Estimates, from a fitted model

# ML-estimated energy gap [electron-volts]; ML-estimated electronic permittivity; ML-estimated volume per atom [Å^3]
Nd3CrSe6 is 0.85 11 24
Ge4Ru is 0.32 24 17.0
Yb0.12Lu1.88O3 is 5.54 3.6 14.1
GaMnS3 is 2.15 6.6 19.8
LiGa5S8 is 3.46 5.1 21
Al2S2Te is 3.26 5.0 25
HNbSe2O7 is 3.74 4.2 13.5
Ba4SbBiO is 0.67 9 36